Estimates for ideal, clean interfaces

1. F-43m BeTe(110) on Fd-3m Lu2Sn2O7(110): surrogate r²SCAN+rVV10 interfacial work of separation 0.8 J/m²
2. Ti3AlC (100) on BP (100): surrogate r²SCAN+rVV10 (remark: this method failed a lab check: work of separation) interfacial work of separation 3.82 J/m²
3. HfRu (111) on ZrMo2O8 (20-1): surrogate r²SCAN+rVV10 (remark: this method failed a lab check: work of separation) interfacial work of separation 2.67 J/m²
4. Zr5Al3C (10-10) on LaYO3 (100): surrogate r²SCAN+rVV10 (remark: this method failed a lab check: work of separation) interfacial work of separation 1.92 J/m²
5. Au (100) on NdSe (100): surrogate r²SCAN+rVV10 interfacial work of separation 1.99 J/m²
6. TaN (11-20) [P-6m2] on rhombohedral Al2O3 (01-12): surrogate r²SCAN+rVV10 (remark: this method failed a lab check: work of separation) interfacial work of separation 1.8 J/m²
7. LaInO3 (110) on SnWO4 (010): surrogate r²SCAN+rVV10 interfacial work of separation 1.14 J/m²
8. P-3m1 CaMg2N2(0001) on P-3m1 MgO2H2(0001): surrogate r²SCAN+rVV10 interfacial work of separation 0.97 J/m²
9. InGaO3 (0001) on rhombohedral InSe (0001): surrogate r²SCAN+rVV10 interfacial work of separation 0.27 J/m²
10. NbAs (001) on SiTe2 (10-10): surrogate r²SCAN+rVV10 interfacial work of separation 3.05 J/m²
11. hexagonal Co (0001) on CrO2 (100): surrogate r²SCAN+rVV10 interfacial work of separation 1.97 J/m²
12. Pm-3m LuMg(100) on P213 CoSi(110): surrogate r²SCAN+rVV10 interfacial work of separation 3.61 J/m²
13. Mo5Si3 (101) on CaCl2 (010): surrogate r²SCAN+rVV10 (remark: this method failed a lab check: work of separation) interfacial work of separation 0.88 J/m²
14. MgPd (111) on YPd3 (111): surrogate r²SCAN+rVV10 interfacial work of separation 2.72 J/m²
15. Fm-3m ZrB12(111) on Pm-3m Cu3Au(111): surrogate r²SCAN+rVV10 interfacial work of separation 3.85 J/m²
16. AuSn4 (110) on TaTe4 (100): surrogate r²SCAN+rVV10 interfacial work of separation 0.58 J/m²
17. Ta (110) on Mo2GaC (0001): surrogate r²SCAN+rVV10 interfacial work of separation 6.09 J/m²
18. P6422 TaSi2(0001) on R-3m KSmS2(10-14): surrogate r²SCAN+rVV10 (remark: this method failed a lab check: work of separation) interfacial work of separation 1.15 J/m²
19. Im-3m Ta(110) on I-42m V3S(110): surrogate r²SCAN+rVV10 interfacial work of separation 4.06 J/m²
20. PrMg (100) on LiH (100): surrogate r²SCAN+rVV10 (remark: this method failed a lab check: work of separation) interfacial work of separation 0.67 J/m²
21. CuAu3 (100) on VP (10-10): surrogate r²SCAN+rVV10 interfacial work of separation 2.42 J/m²
22. P6/mmm BaAg5(0001) on P-3m1 Ni2In3(0001): surrogate r²SCAN+rVV10 interfacial work of separation 1.86 J/m²
23. LiPd (10-11) on MgCN2 (11-20): surrogate r²SCAN+rVV10 (remark: this method failed a lab check: work of separation) interfacial work of separation 0.85 J/m²
24. CuZn(110) on TiSi-ended Ti5Si3(10−11) (Mn5Si3 structure): surrogate r²SCAN+rVV10 (remark: this method has passed no lab check, and failed one on pairs that react) interfacial work of separation 2.9 J/m²
25. ScB12 (100) on Pb (100): surrogate r²SCAN+rVV10 interfacial work of separation 1.27 J/m²
26. V3Si (100) on OsAl2 (001): surrogate r²SCAN+rVV10 (remark: this method failed a lab check: work of separation) interfacial work of separation 3.87 J/m²
27. AlTi4N3 (0001) on SrSn (001): surrogate r²SCAN+rVV10 interfacial work of separation 2.06 J/m²
28. CaS (100) on Ag2SiS3 (001): surrogate r²SCAN+rVV10 interfacial work of separation 0.52 J/m²
29. Li (100) on NiAs (10-11): surrogate r²SCAN+rVV10 interfacial work of separation 2.22 J/m²
30. RhTe (10-11) on Ca2SiO4 (100): surrogate r²SCAN+rVV10 (remark: this method failed a lab check: work of separation) interfacial work of separation 0.57 J/m²
31. HoTl (110) on RbSmO2 (0001): surrogate r²SCAN+rVV10 (remark: this method failed a lab check: work of separation) interfacial work of separation 0.39 J/m²
32. I41md NbAs(103) on P63mc MgTe(10-10): surrogate r²SCAN+rVV10 (remark: this method failed a lab check: work of separation) interfacial work of separation 0.66 J/m²